# Machine-learning estimates for possibly hypothetical materials (not first-principles results)

ML-r2SCAN run on SrZnInGa2 in Imm2 finished: intrinsic resistivity at 300 K = 16.3 μΩ-cm